Estimates from a network trained on simulations (not calculations).

When migration of the Cu interstitial in ordered CuGe0.125Si0.875 (#2) (path: the easiest) is calculated with ML-r2SCAN on a learned potential's paths, the migration barrier is 0.39 eV.

We ran ML-r2SCAN on a learned potential's paths on migration of the Ba interstitial in Ba2As6O15(TeO3)2 (#12) (ion charge: 2, path: the easiest) and found that its migration barrier is 2.05 eV.